Properties predicted by machine learning for known or invented materials (not calculations)

[ML-r²SCAN] (130) TiNb2C surface (No. 63): surface energy = 2.4 J/m2
[ML-HSE06] amorphous Si73Al13Sr8Mg6 oxide (remark: a learned potential made the glass): predicted gap with tail states = 5.7 eV
[ML-r²SCAN] Sr2V2O7 (C2/m): hole mass = 4 m_e
[an ML model of the study of adsorption in HSE06 (starting from r2SCAN's structures)] (001) PdRhGe4 surface (No. 2): adsorption energy of O by HSE06 = 0.8 eV